Estimated by a model fitted to DFT

Compound, Theory, W_sep [J m-2]
R3m BaTiO3(11-20) on I4/mmm Ba2ZrO4(001), estimated r²SCAN+rVV10, 0.63